Estimated by a model fitted to DFT

Calculations on the Li_Hf substitutional defect adjacent to substitutional Si on the O site in polar orthorhombic HfO2 with ML-HSE06 yield a pair binding energy at total charge -5 of -0.66 eV. With ML-HSE06, we obtain for Mg at a Si site paired with a Cl interstitial in 4H-SiC a binding energy for E_F pinned at the conduction band's bottom of 0.4 eV.